Properties predicted by machine learning for materials that may not exist (not calculations):

With ML-DFT-r2SCAN, we obtain for the Ba-Ni compound BaNi₂ [P6₃mc] a 700–1350 nm absorption cross section per volume of a sphere in water in the small-particle limit of 6.33 μm²/μm³.

With ML-DFT-r2SCAN, we obtain for the Al-Cu-Ru-Pt compound AlCu₃RuPt₂ [P4̄m2] an estimated band-gap energy (incl. SOC) of 0.00 eV.